Output of a DFT surrogate for real and hypothetical materials (not simulated directly)

formula	space group	functional	incompressibility [GPa]
Co$_{11}$Fe$_3$GeLaN$_4$	No. 5	ML-r²SCAN	191
Cu$_4$Ga$_8$Pr	No. 139	ML-r²SCAN	97
Cl$_4$H$_4$InN	No. 88	ML-r2SCAN+rVV10	14.3
Ru$_5$Ti$_4$V	No. 123	ML-r²SCAN	235
Mg$_2$Rh$_3$Th	No. 164	ML-r²SCAN	123
AgBa$_6$Ir	No. 163	ML-r²SCAN	12.4
Ba$_4$CaO$_5$	No. 87	ML-r2SCAN+rVV10	82
Au$_3$BaSb	No. 129	ML-r²SCAN	66